{"formula": "SiO2-MgO-TiO2 glass (molar ratio 80:13:7)", "xc": "an ML model of a learned potential", "mass density [g/cm^3]": 2.28}
{"formula": "BL HgCdTeCl", "xc": "ML-r²SCAN+rVV10", "remark": "this method failed a lab check", "ideal work of separation [J/m^2]": 0.325}